Surrogate-model predictions

With ML-predicted r²SCAN+rVV10, we obtain for TiAl3 (101) with a LiPb (11-20) overlayer an ideal work of separation of 1.68 J m-2.
Calculations on Pm-3m Sc3InN(100) on P42/mnm MgF2(110) with ML-predicted r²SCAN+rVV10 (remark: this method failed a lab check: work of separation) yield an ideal work of separation of 0.83 J m-2.